Learned estimates of DFT results (not simulated directly).

BaLaIO6 (#163) | ML-r²SCAN shifted to the HSE06 gap | real part of the refractive index for E ∥ c at 589 nm 1.79
Cs2TiI2Br4 (#87) | ML-r²SCAN+rVV10 shifted to the HSE06 gap | real part of the refractive index for E ∥ c at 589 nm 2.56
sodium rubidium osmium oxide NaRbOsO4 (#82) | ML-r²SCAN+rVV10 shifted to the HSE06 gap | real part of the refractive index for E ∥ c at 589 nm 1.79
cesium lithium silver chloride CsLiAg2Cl4 (#23) | ML-r²SCAN+rVV10 shifted to the HSE06 gap | real part of the refractive index for E ∥ c at 589 nm 1.80
cadmium beryllium oxide CdBeO2 (#122) | ML-r²SCAN shifted to the HSE06 gap | real part of the refractive index for E ∥ c at 589 nm 2.02
BrAlS2 (#84) | ML-r²SCAN+rVV10 shifted to the HSE06 gap | real part of the refractive index for E ∥ c at 589 nm 2.17
CaVO2N (#140) | ML-r²SCAN shifted to the HSE06 gap | real part of the refractive index for E ∥ c at 589 nm 3.61
CeTm3HfZn2S10 (#2) | ML-r²SCAN shifted to the HSE06 gap | real part of the refractive index for E ∥ c at 589 nm 2.45
lanthanum chloride LaCl3 (#62) | ML-r²SCAN shifted to the HSE06 gap | real part of the refractive index for E ∥ c at 589 nm 1.92
KAuS2 (P4/mbm) | ML-r²SCAN+rVV10 shifted to the HSE06 gap | real part of the refractive index for E ∥ c at 589 nm 3.53
lithium silver tantalum telluride LiAg2TaTe4 (#111) | ML-r²SCAN+rVV10 shifted to the HSE06 gap | real part of the refractive index for E ∥ c at 589 nm 2.97
NbMoAsO8 (#3) | ML-r²SCAN shifted to the HSE06 gap | real part of the refractive index for E ∥ c at 589 nm 2.21
cesium rubidium protactinium sulfide Cs3Rb3Pa2S8 (#65) | ML-r²SCAN+rVV10 shifted to the HSE06 gap | real part of the refractive index for E ∥ c at 589 nm 2.22
sodium dysprosium zinc telluride NaDyZnTe3 (#63) | ML-r²SCAN+rVV10 shifted to the HSE06 gap | real part of the refractive index for E ∥ c at 589 nm 3.11
MgFe3Rh8O16 (P2221) | ML-r²SCAN+U shifted to the HSE06 gap | real part of the refractive index for E ∥ c at 589 nm 2.84
strontium manganese fluoride SrMnF6 (#166) | ML-r²SCAN+U shifted to the HSE06 gap | real part of the refractive index for E ∥ c at 589 nm 1.70
Pd2Ga3Te6O16F5 (#127) | ML-r²SCAN shifted to the HSE06 gap | real part of the refractive index for E ∥ c at 589 nm 1.98
Lu2Sn2O5S2 (I4/mmm) | ML-r²SCAN shifted to the HSE06 gap | real part of the refractive index for E ∥ c at 589 nm 2.29
Ca2Nb2AlGaO10 (P-1) | ML-r²SCAN shifted to the HSE06 gap | real part of the refractive index for E ∥ c at 589 nm 2.05
silver radium gold fluoride AgRaAuF6 (#102) | ML-r²SCAN+U shifted to the HSE06 gap | real part of the refractive index for E ∥ c at 589 nm 1.87
Rb3NaZn2H8 (P-3m1) | ML-r²SCAN shifted to the HSE06 gap | real part of the refractive index for E ∥ c at 589 nm 1.74
lanthanum scandium iridium sulfide LaSc3Ir4S12 (#33) | ML-r²SCAN shifted to the HSE06 gap | real part of the refractive index for E ∥ c at 589 nm 3.95
vanadium cobalt gallium antimonide V2Co2GaSb (#122) | ML-r²SCAN shifted to the HSE06 gap | real part of the refractive index for E ∥ c at 589 nm 6.40
Sr5(PO4)3At (P63/m) | ML-r²SCAN shifted to the HSE06 gap + SOC | real part of the refractive index for E ∥ c at 589 nm 1.80
potassium gold selenide KAuSe2 (#127) | ML-r²SCAN+rVV10 shifted to the HSE06 gap | real part of the refractive index for E ∥ c at 589 nm 4.36
Hf(AsO4)Br (#12) | ML-r²SCAN shifted to the HSE06 gap | real part of the refractive index for E ∥ c at 589 nm 1.97
Dy(OH)2Cl (#11) | ML-r²SCAN+rVV10 shifted to the HSE06 gap | real part of the refractive index for E ∥ c at 589 nm 1.83
Fr5AsS4Cl2 (#38) | ML-r²SCAN+rVV10 shifted to the HSE06 gap | real part of the refractive index for E ∥ c at 589 nm 1.85
radium manganese oxide Ra3Mn2O8 (#166) | ML-r²SCAN+U shifted to the HSE06 gap | real part of the refractive index for E ∥ c at 589 nm 2.09
BaAs2S4 (#14) | ML-r²SCAN+rVV10 shifted to the HSE06 gap | real part of the refractive index for E ∥ c at 589 nm 2.85
YSbI6 (C2) | ML-r²SCAN+rVV10 shifted to the HSE06 gap | real part of the refractive index for E ∥ c at 589 nm 2.61
Ra2AgO2Br (#166) | ML-r²SCAN+rVV10 shifted to the HSE06 gap | real part of the refractive index for E ∥ c at 589 nm 1.92